Estimated by a model fitted to DFT

- HfO2 (space group Pca21), In migration by the vacancy mechanism, polar orthorhombic, on Hf's site, paired with a vacancy of Hf, charge -5: ML-estimated HSE06 migration barrier 2.48 eV
- monoclinic Ga2O3, N interstitial complexed with a Be-on-Ga substitution (N_i–Be_Ga): estimated HSE06 pairing energy for Be_Ga^{+} + N_i^{2+} → (Be_Ga–N_i)^{3+} (> 0 is attractive) 1.29 eV
- monoclinic ZrO2, Ni interstitial complexed with a Zr vacancy (Ni_i–V_Zr): ML-HSE06 pairing energy for V_Zr^{4-} + Ni_i^{+} → (V_Zr–Ni_i)^{3-} (> 0 is attractive) 2.95 eV
- BeO (space group P6_3mc), migration of the Bi interstitial, wurtzite, 3+ charge state: surrogate HSE06 migration barrier 2.42 eV
- c-In2O3, vanadium interstitial complexed with a S-on-O substitution: ML-HSE06 (remark: shallow levels aren't counted) trap level Et − Ev (3+/2+) 1.98 eV
- 2H-MoS2, S vacancy complexed with an Al-on-Mo substitution (VS–AlMo): estimated HSE06 pairing energy for Fermi level at the valence band maximum (> 0 is attractive) 0.59 eV
- wurtzite GaN (space group P6_3mc), O-on-N substitution complexed with a Hf-on-Ga substitution (ON–HfGa): surrogate HSE06 (remark: shallow levels aren't counted) trap level Et − Ev (2+/0) 3.06 eV
- Si-I, vanadium interstitial complexed with a substitutional Se impurity: ML-predicted HSE06 (remark: shallow levels aren't counted) trap level Et − Ev (+/0) 0.97 eV
- C (space group Fd-3m), O on C's site next to Te on C's site: estimated HSE06 pairing energy for O_C^{2-} + Te_C^{0} → (O_C–Te_C)^{2-} (> 0 is attractive) 5.81 eV
- diamond-cubic Ge, vanadium interstitial complexed with a substitutional Si impurity: ML-HSE06 pairing energy for Si_Ge^{0} + vanadium_i^{2+} → (Si_Ge–vanadium_i)^{2+} (> 0 is attractive) 0.04 eV
- alpha-Al2O3, Ni interstitial complexed with interstitial Al (Ni_i–Al_i): surrogate HSE06 (remark: shallow levels aren't counted) trap level Et − Ev (+/0) 7.11 eV
- β-Si3N4, O interstitial complexed with the C interstitial (O_i–C_i): ML-estimated HSE06 pairing energy for neutral defects (> 0 is attractive) 3.26 eV
- α-quartz SiO2, H interstitial complexed with a Sb-on-Si substitution (H_i–Sb_Si): ML-estimated HSE06 pairing energy for Sb_Si^{+} + H_i^{+} → (Sb_Si–H_i)^{2+} (> 0 is attractive) -1.14 eV
- sinoite (Si2N2O), Ni interstitial complexed with O on the N site (Ni_i–O_N): estimated HSE06 pairing energy for O_N^{+} + Ni_i^{+} → (O_N–Ni_i)^{2+} (> 0 is attractive) -1.09 eV
- 3C-SiC, Co-on-Si substitution complexed with a B-on-C substitution (CoSi–BC): estimated HSE06 (remark: shallow levels aren't counted) trap level Et − Ev (+/0) 0.42 eV
- TiO2 (space group P4_2/mnm), migration of the As interstitial, rutile, 1- charge state: ML-predicted r²SCAN migration barrier 0.96 eV
- AlN (space group P6_3mc), migration of the Mn interstitial, wurtzite, 2+ charge state: estimated r²SCAN migration barrier 2.12 eV
- tetragonal TiSrO3 (space group I4/mcm), Ta-on-Sr substitution complexed with a Si-on-Sr substitution (TaSr–SiSr): estimated HSE06 pairing energy for neutral defects (> 0 is attractive) 0.24 eV
- hexagonal La2O3, P-on-O substitution complexed with a N-on-O substitution (PO–NO): ML-predicted HSE06 pairing energy for N_O^{-} + P_O^{3+} → (N_O–P_O)^{2+} (> 0 is attractive) 2.21 eV